Task: estimate the ML-DFT (r2SCAN) result for CaRuIrC2 (I-4m2).
Answer: B0 135 GPa

Q: What does ML-DFT (r2SCAN) give for Ac4Ir3Te (P63/mmc)?
A: The B0 is 69 GPa.

Q: What does ML-DFT (r2SCAN) give for an AlPt/Al2O3 stack (remark: a learned potential made the glass; this method failed a lab check)?
A: The gate electrode EWF is 4.29 eV.

Task: estimate the ML-r2SCAN with HSE06 band edges result for the ScIr/β-Ga2O3 (100) contact (remark: this method failed a lab check).
Answer: Schottky barrier height for electrons 0.08 eV

Q: What does ML-r2SCAN with HSE06 band edges give for the Lu5Si3/diamond (110) contact (remark: this method failed a lab check)?
A: The Schottky barrier height for electrons is 4.25 eV.

Task: estimate the ML-DFT (r2SCAN) result for the W4TcCo6Si (01-15) surface (R-3m).
Answer: surface energy γ 3.09 J/m2

Q: What does ML-DFT (r2SCAN) give for amorphous Si69Mg31 oxynitride with 40% N (remark: a learned potential made the glass)?
A: The estimated gap with tail states is 3.33 eV.

Task: estimate the ML-hybrid DFT (HSE06) result for the Ra3NiO4 (0001) surface (R-3c) (from the bulk band edges).
Answer: ionisation energy 3.92 eV